Machine-learning estimates:

(101̄) Li5 O10 Ta3 surface (P1̄), from the bulk band edges by ML-r2SCAN → CBM depth below vacuum 2.71 eV
CaY3Au2 (Pmc21) by ML-r2SCAN → solar absorptance of an opaque sample 47.2 %
Ge3 Te6 Y2 (C2/m) by ML-r2SCAN+rVV10 → electron effective mass along c 0.58 mₑ
O5 Pb1 V2 (Pmmn) by ML-r2SCAN+U → conduction-band density-of-states effective mass 9.1 mₑ
Al2 Au4 Ca3 (C2/m) by ML-r2SCAN → interband contribution to ε2 at 1.25 eV 22.5
Cu2 Sr3 Zn4 (C2/m) by ML-r2SCAN → interband contribution to ε2 at 2 eV 9.0
Ba3V2Cd2TeO13 (P-1), (1-10) surface by ML-r2SCAN+U → estimated surface gap 2.96 eV
CuC₄ONH₇Ho (P1̄) by ML-r2SCAN+rVV10 shifted to the HSE06 gap (remark: 4f levels left out) → estimated absorption onset energy minus bandgap 0.201 eV
Cu1 In3 P2 Te2 (P4̄m2), Cr atom occupying a Te lattice site (Cr_Te) by ML-HSE06 (remark: further charges may be stable) → E_CBM - E(+1/0) 0.86 eV
Ga3 In1 Mg4 (P4/mmm) by ML-r2SCAN → reflectance at 550 nm 71.9 %
Ba3 Ge4 Nd7 (C2/m) by ML-r2SCAN → solar absorptance of an opaque sample 50.5 %
Mg1 O8 Zn7 (P3m1) by ML-r2SCAN → maximum longitudinal piezoelectric coefficient e33* 1.38 C/m²
Y2H4S (R-3m) by ML-r2SCAN shifted to the HSE06 gap → RI at 589 nm (polarization ⊥ c) 2.87
Hf1 La1 Pt4 (Cmmm) by ML-r2SCAN → LSPR quality factor −ε′/ε″ (λ = 633 nm) 0.02
Ni4 O9 V2 (P3̄c1), at 300 K by ML-r2SCAN+U → phonon frequency below which 50% of the heat is carried 73.0 1/cm
Au4 Ca1 Ga4 (P4₂/nmc) by ML-r2SCAN → interband contribution to ε2 at 1 eV 48.3